Machine-learning estimates, not calculations

## wurtzite ZnO, Mg on the Zn sublattice directly beside the Ta_Zn substitutional defect
estimated HSE06 results
pair binding energy at total charge +2: 0.03 eV

## zinc-blende AlAs, nearest-neighbor pair of a Ni_i interstitial and interstitial N
ML-predicted HSE06 results
complex binding energy, N_i(0) + Ni_i(+1) → N_i–Ni_i(+1): 0.96 eV

## monoclinic Ga2O3, complex of the N_O substitutional defect and one C atom in place of a host Ga atom at nearest-neighbour separation
ML-estimated HSE06 results
binding energy (attraction positive) for C_Ga(+1) + N_O(+1) → C_Ga–N_O(+2): 0.94 eV

## cuprite Cu2O, Be on Cu's site next to Si on Cu's site
surrogate HSE06 results
remark: shallow levels aren't counted
+1/0 ionization level above the VBM: 1.15 eV

## HfO2 in Pca21, 1NN complex of Na occupying one Hf site with Na substituting for Hf
surrogate HSE06 results
energy released by the reaction Na_Hf(0) + Na_Hf(+1) → Na_Hf–Na_Hf(+1): 1.15 eV

## rutile SnO2, C_O-N_i complex
ML-HSE06 results
remark: shallow levels aren't counted
transition level for +3/+1 relative to the VBM: 2.04 eV

## diamond cubic Si in Fd-3m, single N interstitial paired with one Pt atom in place of a host Si atom at nearest-neighbour distance
ML-estimated HSE06 results
pair binding energy for a Fermi level at the conduction band's bottom: 1.34 eV

## bixbyite In2O3 in Ia-3, nearest-neighbor pair of Ta substituting for In and Se on the O site
ML-predicted HSE06 results
binding energy in the neutral charge state: -0.05 eV

## HfZrO4 in Pc, titanium replacing a hafnium atom beside lutetium on the hafnium site, an ordered alloy
estimated HSE06 results
association energy for Lu_Hf(0) + Ti_Hf(0) → Lu_Hf–Ti_Hf(0): 0.22 eV

## zinc-blende GaP, Ti substituting for Ga next to the Be-on-Ga substitution
ML-estimated HSE06 results
remark: shallow levels aren't counted
0/-1 level, VBM-referenced: 1.31 eV

## 4H-SiC, nearest-neighbour pair of the K_i defect and F occupying one C site
estimated HSE06 results
binding energy, neutral complex from neutral partners: 2.04 eV

## InP, pair made of a substitutional Ga impurity at the In site and interstitial vanadium
ML-hybrid DFT (HSE06) results
remark: shallow levels aren't counted
ε(2+/+) − E$_{v}$: 0.7 eV

## β-Si3N4, Ta on Si's site next to interstitial C
surrogate HSE06 results
binding energy (attraction positive) for Ta_Si(0) + C_i(-2) → Ta_Si–C_i(-2): 1.8 eV

## low quartz (SiO2), Cu_i-O_i pair
estimated HSE06 results
remark: shallow levels aren't counted
ε(0/-1) − E_V: 3.94 eV

## diamond-cubic Ge in Fd-3m, nearest-neighbor pair of lithium replacing a germanium atom and substitutional bismuth on the germanium sublattice
ML-HSE06 results
remark: shallow levels aren't counted
0/-2 charge-state transition energy above the VBM: 0.31 eV

## α-Al2O3, nearest-neighbour pair of the Na_Al substitutional defect and Fe at a site normally held by Al
surrogate HSE06 results
remark: shallow levels aren't counted
-1/-2 level relative to the VBM: 2.16 eV

## bulk 2H-WSe2, Re substituting for W and Cd substituting for W side by side
estimated HSE06 results
remark: shallow levels aren't counted
ε(+1/0) referenced to the valence band edge: 0.02 eV

## InGaZnO4 in P2/m, extra Mn atom between lattice sites and a single Ta atom replacing Ga side by side, an ordered alloy
ML-predicted HSE06 results
energy released by the reaction Ta_Ga(+2) + Mn_i(+1) → Ta_Ga–Mn_i(+3): -0.53 eV

## ZnTe, S on interstitial sites [+1], zinc-blende
estimated r2SCAN results
migration barrier: 0.58 eV

## monoclinic ZrO2, Ga occupying one Zr site and As substituting for O side by side
ML-HSE06 results
binding energy associated with As_O(-1) + Ga_Zr(-1) → As_O–Ga_Zr(-2): 0.79 eV

## BAs, Hf on B moving with a neighbouring V_B in charge state +1, zinc-blende
ML-predicted r2SCAN results
migration barrier: 4.09 eV

## wurtzite AlN, Lu substituting for Al adjacent to substitutional Ca on the Al site
ML-HSE06 results
remark: shallow levels aren't counted
ε(0/-1) above the valence band maximum: 1.1 eV

## hafnon, HfSiO4, Fe_Hf-Sr_Hf complex
ML-HSE06 results
stabilization energy of the pair in Fe_Hf(+1) + Sr_Hf(+1) → Fe_Hf–Sr_Hf(+2): 0.17 eV

## BeO in P63mc, interstitial Zr, q = +4, wurtzite
estimated HSE06 results
migration barrier: 2.89 eV